Surrogate-model predictions for known or invented materials (not first-principles results)

ML-r2SCAN with HSE06 band edges run on Bi2O2(SO4) in C2/c, Ni on Bi's site (remark: further charges may be stable) finished: charge-state transition level (+1/0) referenced to the VBM = 0.51 eV
ML-HSE06 run on CuInO2 (copper indium oxide) in No. 194, F-for-O substitution (F_{O}) (remark: further charges may be stable) finished: charge-state transition level (+1/0) referenced to the VBM = 1.58 eV
ML-DD-RSH-CAM run on CdSbP in No. 5, S-for-P substitution (S_{P}) (remark: further charges may be stable) finished: charge-state transition level (+1/0) referenced to the VBM = 0.66 eV
ML-HSE06 run on Zr3SbO8 in No. 1, Mo-for-O substitution (Mo_{O}) (remark: further charges may be stable) finished: charge-state transition level (+1/0) referenced to the VBM = 2.11 eV
ML-DD-RSH-CAM run on TlInO2 in No. 166, Gd-for-Tl substitution (Gd_{Tl}) (remark: further charges may be stable; 4f levels left out) finished: charge-state transition level (+1/0) referenced to the VBM = 1.52 eV
ML-HSE06 run on RaCO3 (radium carbonate) in No. 62, As-for-C substitution (As_{C}) (remark: further charges may be stable) finished: charge-state transition level (+1/0) referenced to the VBM = 2.82 eV
ML-DD-RSH-CAM run on ZnSiP2 (zinc silicon phosphide) in No. 122, Sb-for-Si substitution (Sb_{Si}) (remark: further charges may be stable) finished: charge-state transition level (+1/0) referenced to the VBM = 1.78 eV
ML-DD-RSH-CAM run on SrY2O4 (strontium yttrium oxide) in No. 63, Zr-for-Y substitution (Zr_{Y}) (remark: further charges may be stable) finished: charge-state transition level (+1/0) referenced to the VBM = 5.65 eV
ML-r2SCAN+rVV10 with HSE06 band edges run on MoS2 (molybdenum disulfide) in No. 194, Re-for-Mo substitution (Re_{Mo}) (remark: further charges may be stable) finished: charge-state transition level (+1/0) referenced to the VBM = 1.06 eV
ML-HSE06 run on Ba2LaTaO6 in No. 14, W-for-Ta substitution (W_{Ta}) (remark: further charges may be stable) finished: charge-state transition level (+1/0) referenced to the VBM = 3.83 eV
ML-HSE06 run on ordered Hg0.25Cd0.75S in No. 215, Li-for-Cd substitution (Li_{Cd}) (remark: further charges may be stable) finished: charge-state transition level (+1/0) referenced to the VBM = 0.20 eV
ML-HSE06 run on BaGaAlTe4 in No. 125, La-for-Ba substitution (La_{Ba}) (remark: further charges may be stable) finished: charge-state transition level (+1/0) referenced to the VBM = 1.68 eV